Compound & Symmetry & System & Functional & Remark & Result \\
\hline
Mg2ZrWLa4 & #166 & (01-15) surface & ML-DFT (r2SCAN) & - & surface energy 0.84 J/m² \\
Ba2GaTaO6 & #225 & O_i defect, under the most favorable growth conditions for the defect & ML-r2SCAN with HSE06 band edges & further charges may be stable & formation energy with Fermi level in mid gap 3.27 eV \\